Predictions of a model fitted to DFT for materials that may not exist (not first-principles results)

ML-r2SCAN gives LaMg4In2 (space group P42/mnm) a real part of the dielectric function at 633 nm of -9.5. ML-r2SCAN gives Mg2Sc6CdNi6 (space group R3m) a real part of the dielectric function at 633 nm of -1.7. ML-r2SCAN predicts that Y4Sn2InAl (space group R-3m) has a real part of the dielectric function at 633 nm of -0.9. ML-r2SCAN gives Mg4TiNi2Pb4 (space group F222) a real part of the dielectric function at 633 nm of -1.6. ML-r2SCAN predicts that Mn2VN (space group P2/m) has a real part of the dielectric function at 633 nm of 4.3. ML-r2SCAN predicts that LaZnSi6AgSn (space group Pm) has a real part of the dielectric function at 633 nm of 7.3. ML-r2SCAN gives SrMoAlP2 (space group I-4m2) a real part of the dielectric function at 633 nm of 7.9. ML-r2SCAN predicts that YIn3 (space group Cmcm) has a real part of the dielectric function at 633 nm of -13.0. ML-r2SCAN predicts that ZnBa3N2 (space group P6_3/mmc) has a real part of the dielectric function at 633 nm of 5.8. ML-r2SCAN gives Nb2MoMn (space group Pmma) a real part of the dielectric function at 633 nm of -2.6. ML-r2SCAN gives ScPt2Ga (space group Cmcm) a real part of the dielectric function at 633 nm of 2.9. ML-r2SCAN gives La8Al24Zn7Co (space group P4/nmm) a real part of the dielectric function at 633 nm of -3.2.